| formula | symmetry | system | functional | mean in-plane tensile surface stress [N/m] |
|---|---|---|---|---|
| CaCuGe | P63/mmc | (10-11) surface | ML-DFT-r2SCAN | 0.15 |
| RhSiS | P21/c | (001) surface | ML-DFT-r2SCAN | -0.08 |